C8H8F6N2O4S2 [Cc]
functional: ML-r2SCAN+rVV10 and r2SCAN
average energy of the polar longitudinal-optic modes: 48.8 meV

BaSrAuSb [F-43m]
functional: ML-r2SCAN+rVV10 and r2SCAN
average energy of the polar longitudinal-optic modes: 16.5 meV

SrZrMoO6 [P-31c]
functional: ML-DFT (r2SCAN)
average energy of the polar longitudinal-optic modes: 65.1 meV

Sr2Gd2O2Se3 [C2/m]
functional: ML-DFT (r2SCAN)
average energy of the polar longitudinal-optic modes: 32.6 meV

Bi3YSe6 [R-3]
functional: ML-r2SCAN+rVV10 and r2SCAN
average energy of the polar longitudinal-optic modes: 20.5 meV

Al2Te3 [Cc]
functional: ML-r2SCAN+rVV10 and r2SCAN
average energy of the polar longitudinal-optic modes: 29.9 meV

Ra4Cr4Se5S5 [R-3m]
functional: ML-r2SCAN+rVV10 and r2SCAN
average energy of the polar longitudinal-optic modes: 22.1 meV

PrBi2O4At [P4/mmm]
functional: ML-DFT (r2SCAN)
average energy of the polar longitudinal-optic modes: 38.2 meV

Ca2Mg3ZrO7 [Cmmm]
functional: ML-DFT (r2SCAN)
average energy of the polar longitudinal-optic modes: 70.9 meV

Sr2BiInO6 [P21/c]
functional: ML-DFT (r2SCAN)
average energy of the polar longitudinal-optic modes: 53.1 meV

PaCd2Co4BiO10 [P-1]
functional: ML-DFT (r2SCAN)
average energy of the polar longitudinal-optic modes: 50.5 meV

LiGaCl4 [P212121]
functional: ML-r2SCAN+rVV10 and r2SCAN
average energy of the polar longitudinal-optic modes: 31.0 meV

AgCuGa2Se4 [I-4]
functional: ML-DFT (r2SCAN)
average energy of the polar longitudinal-optic modes: 27.8 meV

pyrochlore Sm2Zr2O7
functional: ML-DFT (r2SCAN)
average energy of the polar longitudinal-optic modes: 66.6 meV

W3Se2S4 [P3m1]
functional: ML-r2SCAN+rVV10 and r2SCAN
average energy of the polar longitudinal-optic modes: 36.7 meV

KInMo2O8 [P-3m1]
functional: ML-DFT (r2SCAN)
average energy of the polar longitudinal-optic modes: 44.3 meV

Ca3AlInP4 [P21/c]
functional: ML-DFT (r2SCAN)
average energy of the polar longitudinal-optic modes: 35.0 meV

RbNaNb2O6 [C2/c]
functional: ML-DFT (r2SCAN)
average energy of the polar longitudinal-optic modes: 59.7 meV

Na3Sc2InS6 [C2/m]
functional: ML-DFT (r2SCAN)
average energy of the polar longitudinal-optic modes: 40.1 meV

AgLaZrS4 [Imma]
functional: ML-DFT (r2SCAN)
average energy of the polar longitudinal-optic modes: 32.1 meV

YLaO3 [C2/c]
functional: ML-DFT (r2SCAN)
average energy of the polar longitudinal-optic modes: 62.5 meV

FeAuAl2Te4 [I-4]
functional: ML-r2SCAN+rVV10 and r2SCAN
average energy of the polar longitudinal-optic modes: 24.8 meV

CaSiF6 [Fm-3m]
functional: ML-DFT (r2SCAN)
average energy of the polar longitudinal-optic modes: 64.9 meV